cesium sodium actinium fluoride Cs<sub>2</sub>NaAcF<sub>6</sub> [Fm-3m] | ML-r2SCAN, quasi-harmonic to first order | mean linear thermal expansion coefficient at 300 K from r2SCAN: 28.1 10⁻⁶/K
Ta2Nb9WC12 [R-3m] | ML-r²SCAN | mean linear CTE at 300 K: 6.5 10⁻⁶/K
Sc5NSe5 [C2/m] | ML-r²SCAN | mean linear CTE at 300 K: 11.9 10⁻⁶/K
copper mercury aluminum selenide CuHg<sub>2</sub>AlSe<sub>4</sub> [Cmc2<sub>1</sub>] | ML-r2SCAN, quasi-harmonic to first order | mean linear thermal expansion coefficient at 300 K from r2SCAN: 8.0 10⁻⁶/K
MgN2 [I4/mmm] | ML-r2SCAN, quasi-harmonic to first order | mean linear thermal expansion coefficient at 300 K from r2SCAN: 17.8 10⁻⁶/K
K3BaCaMg3ZnBi5 [P-1] | ML-r²SCAN | mean linear CTE at 300 K: 21.3 10⁻⁶/K
HfCu2Ge2 [I4/mmm] | ML-r2SCAN, quasi-harmonic to first order | mean linear thermal expansion coefficient at 300 K from r2SCAN: 14.4 10⁻⁶/K
platinum titanium germanide Pt<sub>2</sub>TiGe [Pmm2] | ML-r2SCAN, quasi-harmonic to first order | mean linear thermal expansion coefficient at 300 K from r2SCAN: 10.7 10⁻⁶/K
calcium titanium nitride CaTi<sub>3</sub>N<sub>4</sub> [Pm-3m] | ML-r2SCAN, quasi-harmonic to first order | mean linear thermal expansion coefficient at 300 K from r2SCAN: 10.7 10⁻⁶/K
iron rhodium silicide FeRh<sub>3</sub>Si<sub>2</sub> [Pbcn] | ML-r²SCAN | mean linear CTE at 300 K: 9.5 10⁻⁶/K
calcium lutetium nickel antimonide Ca<sub>6</sub>Lu<sub>6</sub>Ni<sub>3</sub>Sb<sub>8</sub> [R-3m] | ML-r2SCAN, quasi-harmonic to first order | mean linear thermal expansion coefficient at 300 K from r2SCAN: 13.2 10⁻⁶/K
P<sub>4</sub>N<sub>5</sub> [I4/m] | ML-r²SCAN | mean linear CTE at 300 K: 4.9 10⁻⁶/K
vanadium aluminum nitride V<sub>6</sub>Al<sub>6</sub>N [Fd-3m] | ML-r²SCAN | mean linear CTE at 300 K: 8.8 10⁻⁶/K
SrRh2SnSb [P4/nmm] | ML-r²SCAN | mean linear CTE at 300 K: 12.2 10⁻⁶/K
BaPtZn<sub>2</sub>Sn intermetallic [I4mm] | ML-r2SCAN, quasi-harmonic to first order | mean linear thermal expansion coefficient at 300 K from r2SCAN: 16.6 10⁻⁶/K
Zr<sub>2</sub>ScMnNiPtO<sub>12</sub> [Pmma] | ML-r2SCAN, quasi-harmonic to first order | mean linear thermal expansion coefficient at 300 K from r2SCAN: 6.1 10⁻⁶/K
Ca<sub>12</sub>Ti<sub>6</sub>In<sub>6</sub>CoIr<sub>2</sub> [P31m] | ML-r2SCAN, quasi-harmonic to first order | mean linear thermal expansion coefficient at 300 K from r2SCAN: 13.4 10⁻⁶/K
Sr<sub>6</sub>Os<sub>2</sub>ON<sub>6</sub> [R-3] | ML-r2SCAN+rVV10, quasi-harmonic to first order | mean linear thermal expansion coefficient at 300 K from r2SCAN: 11.0 10⁻⁶/K
CaAs<sub>2</sub>O<sub>6</sub> [Pnma] | ML-r2SCAN, quasi-harmonic to first order | mean linear thermal expansion coefficient at 300 K from r2SCAN: 7.8 10⁻⁶/K
BiSbO<sub>4</sub> (bismuth antimonate) [Cmmm] | ML-r2SCAN, quasi-harmonic to first order | mean linear thermal expansion coefficient at 300 K from r2SCAN: 5.4 10⁻⁶/K
RuPd intermetallic [Pm-3m] | ML-r²SCAN | mean linear CTE at 300 K: 10.4 10⁻⁶/K
ScTa<sub>14</sub>NbV<sub>4</sub> intermetallic [Pm-3m] | ML-r²SCAN | mean linear CTE at 300 K: 6.7 10⁻⁶/K
ordered Mg<sub>0.25</sub>Cd<sub>0.75</sub>Se [I-42m] | ML-r2SCAN, quasi-harmonic to first order | mean linear thermal expansion coefficient at 300 K from r2SCAN: 4.7 10⁻⁶/K
ZnSiO<sub>3</sub> (zinc metasilicate) [R-3] | ML-r²SCAN | mean linear CTE at 300 K: 7.8 10⁻⁶/K